{"formula": "Fe₃Si(110) deposited on SrO(100)", "xc": "ML-r2SCAN+rVV10 with HSE06 band edges", "remark": "this method failed a lab check", "n-SBH [eV]": 1.9}
{"formula": "GaAs/GaAs₀.₅P₀.₅ heterojunction grown on InP(001)", "xc": "ML-HSE06 with spin–orbit coupling", "remark": "this method failed a lab check", "valence band discontinuity ΔE_v (positive if higher in GaAs) [eV]": 0.1}
{"formula": "C₁₂H₁₃CdNO₆S₂", "sg": "P2₁", "xc": "ML-r2SCAN+rVV10", "hole effective mass m_h* [m_0]": 7}
{"formula": "SiSn₃Ge₉Te₁₂S₃", "sg": "P1̄", "xc": "ML-r2SCAN+rVV10", "isotope-pure κ_ph at T = 300 K, averaged over directions (BTE, r2SCAN) [W/(m·K)]": 0.8}
{"formula": "SrCdP₂O₇", "sg": "Pnma", "xc": "ML-r2SCAN", "G [GPa]": 33}
{"formula": "Ca₄O₂SCl₂", "sg": "C2/m", "xc": "ML-r2SCAN+rVV10", "effective mass of electrons [m_0]": 0.7}
{"formula": "gamma-Ba₄Ta₂O₉", "sg": "P6₃/m", "case": "Vac_{O} center", "xc": "ML-DD-RSH-CAM", "remark": "further charges may be stable", "E(0/-1) - E_VBM [eV]": 6.4}
{"formula": "Mg₃CaO₄", "sg": "P4/mmm", "case": "Caᵢ center", "xc": "ML-HSE06", "remark": "further charges may be stable", "E(+1/0) - E_VBM [eV]": 5.6}
{"formula": "Cs2TeI2Br4", "sg": "I4/mmm", "xc": "ML-r2SCAN+rVV10", "hole effective mass m_h* [m_0]": 1.1}
{"formula": "non-crystalline Zr₅₈Hf₂₁Si₁₂B₉ (at.%)", "xc": "ML-r2SCAN", "remark": "a learned potential made the glass", "mass density ρ_m [g/cc]": 7.8}
{"formula": "TiGa4PbO9", "sg": "R3", "case": "neutral O vacancy, O-rich", "xc": "ML-r2SCAN", "defect formation enthalpy ΔH_f [eV]": 4.4}
{"formula": "Fe₂O₃(0001)/Na₃P(101̄0) heterojunction, fit 2", "xc": "ML-r2SCAN+rVV10 with HSE06 band edges", "valence band discontinuity ΔE_v (positive if higher in Fe₂O₃) [eV]": -1.6}
{"formula": "SrPtSn3", "sg": "Cmmm", "xc": "ML-r2SCAN", "estimated bandgap [eV]": 0.0}
{"formula": "LiMgCd₃InO₆(102̄)", "sg": "C2", "xc": "ML-r2SCAN+rVV10", "γ_surf [J/m²]": 1.1}
{"formula": "Tl₂Co₃Se₄", "sg": "Fmmm", "xc": "ML-r2SCAN", "isotope-pure κ_ph at T = 300 K, averaged over directions (BTE, r2SCAN) [W/(m·K)]": 0.7}
{"formula": "Ti₂InN(101̄0)/MgAg(110)", "xc": "ML-r2SCAN+rVV10", "remark": "this method failed a lab check", "work of separation [J/m²]": 1.5}